Machine-learning estimates, not calculations

BiTaO4(110) [Pnna] on ZnV2O6(001) [C2/m] / estimated r²SCAN+rVV10 / work of separation (WoS): 1.32 J/m2
Fe(110) [Im-3m] on PdCoO2(0001) [R-3m] / estimated r²SCAN+rVV10 / work of separation (WoS): 5.08 J/m2
P6/mmm TaB2(10-12) on Imma BaAg2(011) / estimated r²SCAN+rVV10 / work of separation (WoS): 2 J/m2
Ca4Sb2O(001) [I4/mmm] on CdAs2O6(10-10) [P-31m] / estimated r²SCAN+rVV10 / work of separation (WoS): 1.43 J/m2
CoPt(101) [P4/mmm] on Cu2O(111) [Pn-3m] / estimated r²SCAN+rVV10 (remark: this method failed a lab check: work of separation) / work of separation (WoS): 2.14 J/m2
GaAs(100) [F-43m] on Sr2TiO4(001) [I4/mmm] / estimated r²SCAN+rVV10 / work of separation (WoS): 1.17 J/m2
Fm-3m Co2FeAl(110) on Ibam Ba2ZnAs2(010) / estimated r²SCAN+rVV10 (remark: this method failed a lab check: work of separation) / work of separation (WoS): 1.17 J/m2
Ti8Se3(001) [C2/m] on SrCN2(01-12) [R-3m] / estimated r²SCAN+rVV10 (remark: this method failed a lab check: work of separation) / work of separation (WoS): 1.08 J/m2
Cr2AlC(10-10) [P63/mmc] on CdS(110) [F-43m] / estimated r²SCAN+rVV10 (remark: this method failed a lab check: work of separation) / work of separation (WoS): 0.97 J/m2
SrNbO3(010) [Pnma] on Ir3Si(001) [I4/mcm] / estimated r²SCAN+rVV10 / work of separation (WoS): 2.94 J/m2
LuS(100) [Fm-3m] on Ti3InN(100) [Pm-3m] / estimated r²SCAN+rVV10 / work of separation (WoS): 1.69 J/m2
I4/mcm Cr5B3(001) on P4/mmm TaRu(110) / estimated r²SCAN+rVV10 / work of separation (WoS): 5.82 J/m2
YAg(110) [Pm-3m] on Mo3B2(110) [P4/mbm] / estimated r²SCAN+rVV10 / work of separation (WoS): 3.87 J/m2
ZrB12(100) [Fm-3m] on SiTe2(01-11) [P-3m1] / estimated r²SCAN+rVV10 / work of separation (WoS): 1.56 J/m2
CuGaSe2(110) [I-42d] on KTaO3(110) [Pm-3m] / estimated r²SCAN+rVV10 / work of separation (WoS): 0.96 J/m2
PdSi(101) [Pnma] on Ir(110) [Fm-3m] / estimated r²SCAN+rVV10 / work of separation (WoS): 4.36 J/m2
La(111) on Sr-terminated SrZrO3(101) / estimated r²SCAN+rVV10 (remark: this method failed a lab check: a work of adhesion's change between two substrates) / interfacial cleavage energy: 1.29 J/m2
Cs2GeF6(110) [Fm-3m] on TbN(100) [Fm-3m] / estimated r²SCAN+rVV10 / work of separation (WoS): 0.51 J/m2
NdCd(110) [Pm-3m] on ScGe2(021) [Cmcm] / estimated r²SCAN+rVV10 / work of separation (WoS): 2.19 J/m2
Ni2Si(001) [Pnma] on Ti(0001) [P63/mmc] / estimated r²SCAN+rVV10 / work of separation (WoS): 4.82 J/m2
AgInO2(01-12) [R-3m] on KTaO3(110) [Pm-3m] / estimated r²SCAN+rVV10 / work of separation (WoS): 1.11 J/m2
P-3m1 TiTe2(0001) on P63/mmc AuSn(10-11) / estimated r²SCAN+rVV10 / work of separation (WoS): 0.7 J/m2
P6/mmm YGa2(0001) on Im-3m Ta(110) / estimated r²SCAN+rVV10 / work of separation (WoS): 3.4 J/m2
Mo2C(010) [Pbcn] on Rh2O3(001) [Pbcn] / estimated r²SCAN+rVV10 (remark: this method failed a lab check: work of separation) / work of separation (WoS): 3.97 J/m2
Fd-3m ZnAl2O4(110) on I-42d CuBSe2(101) / estimated r²SCAN+rVV10 / work of separation (WoS): 1.17 J/m2
I4/mcm TlInTe2(110) on Fm-3m SrF2(110) / estimated r²SCAN+rVV10 / work of separation (WoS): 0.38 J/m2
NiB(110) [Cmcm] on Y2BiO2(103) [I4/mmm] / estimated r²SCAN+rVV10 / work of separation (WoS): 1.95 J/m2
Au(110) [Fm-3m] on NbAu2(11-20) [P6/mmm] / estimated r²SCAN+rVV10 / work of separation (WoS): 2.87 J/m2
Pmn21 AgCu2PS4(110) on Pnnm OsP2(010) / estimated r²SCAN+rVV10 / work of separation (WoS): 0.94 J/m2
BaZnOS(110) [Cmcm] on Cu2SnS3(010) [Cc] / estimated r²SCAN+rVV10 / work of separation (WoS): 1.02 J/m2
PbSb2O6(11-20) [P-31m] on TiO2(101) [P42/mnm] / estimated r²SCAN+rVV10 / work of separation (WoS): 1.19 J/m2
BaAg2(011) [Imma] on Tm(0001) [P63/mmc] / estimated r²SCAN+rVV10 / work of separation (WoS): 1.65 J/m2